Surrogate-model predictions

With surrogate hybrid DFT (HSE06), we obtain for P on O's site next to Zr on Zn's site in wurtzite ZnO (space group P63mc) a binding energy (energy cost of separating the pair) for EF at midgap of 1.03 eV.

Calculations on Mg on Si's site next to Nb on Si's site in alpha-quartz SiO2 (space group P3221) with ML-predicted hybrid DFT (HSE06) yield a binding energy (energy cost of separating the pair) for (Mg_Si–Nb_Si)[-] formed from Mg_Si[2-] + Nb_Si[+] of 2.48 eV.

With estimated hybrid DFT (HSE06), we obtain for the Ti_Hf-Na_i complex in hafnon (hafnium(IV) silicate) a binding energy (energy cost of separating the pair) for (Ti_Hf–Na_i)[+] formed from Ti_Hf[0] + Na_i[+] of 0.38 eV.

With ML-estimated hybrid DFT (HSE06), we obtain for the Cd_Ce-Co_i complex in ceria (ceric oxide) (space group Fm-3m, #225) a binding energy (energy cost of separating the pair) for neutral defects of 5.14 eV.

With ML-hybrid DFT (HSE06), we obtain for Cl on O's site next to Te on O's site in cubic Sc2O3 (space group Ia-3) a binding energy (energy cost of separating the pair) for (Cl_O–Te_O)[3+] formed from Cl_O[+] + Te_O[2+] of 0.26 eV.

Calculations on the Be_Mo-Y_Mo complex in 2H-moly disulfide (space group P63/mmc, #194) with ML-hybrid DFT (HSE06) yield a binding energy (energy cost of separating the pair) for (Be_Mo–Y_Mo)[2-] formed from Be_Mo[-] + Y_Mo[-] of 0.92 eV.

Calculations on the O_P-Be_i complex in zinc-blende gallium monophosphide with surrogate hybrid DFT (HSE06) yield a binding energy (energy cost of separating the pair) for (O_P–Be_i)[3+] formed from O_P[+] + Be_i[2+] of -0.59 eV.

Calculations on a pair made of a Li interstitial and a vanadium interstitial in m-hafnium(IV) oxide with surrogate hybrid DFT (HSE06) yield a binding energy (energy cost of separating the pair) for (Li_i–vanadium_i)[2+] formed from Li_i[+] + vanadium_i[+] of -0.03 eV.

Calculations on the C_O-P_Y complex in bixbyite yttrium sesquioxide with estimated hybrid DFT (HSE06) yield a binding energy (energy cost of separating the pair) for (C_O–P_Y)[6+] formed from C_O[4+] + P_Y[2+] of 0.76 eV.

Calculations on the Hf_Al-Se_O complex in alpha-aluminum(III) oxide with surrogate hybrid DFT (HSE06) yield a binding energy (energy cost of separating the pair) for neutral defects of 0.43 eV.

Calculations on the Sn_Si-F_i complex in 4H-carborundum with surrogate hybrid DFT (HSE06) yield a binding energy (energy cost of separating the pair) for neutral defects of 0.19 eV.

Calculations on the Sr_Ga-v_N complex in wurtzite gallium mononitride (space group P63mc, #186) with ML-estimated hybrid DFT (HSE06) yield a binding energy (energy cost of separating the pair) for neutral defects of 4.13 eV.